Surrogate-model predictions

{"compound": "HfO2", "space_group": "Pca21", "system": "one Mg atom in place of a host Hf atom in the first coordination shell of Ca substituting for Hf", "method": "ML-HSE06", "binding energy with pair and constituents neutral [eV]": 1.32}
{"compound": "rutile GeO2", "system": "complex of one Se atom in place of a host O atom and the C_O substitutional defect at nearest-neighbour separation", "method": "ML-predicted HSE06", "energy lowering upon pairing, C_O(+2) + Se_O(0) → C_O–Se_O(+2) [eV]": 1.52}
{"compound": "diamond cubic Si", "system": "substitutional Pd on the Si site paired with the Cl_i defect at nearest-neighbour distance", "method": "surrogate HSE06", "energy gain upon Pd_Si(-1) + Cl_i(+1) → Pd_Si–Cl_i(0) [eV]": 1.25}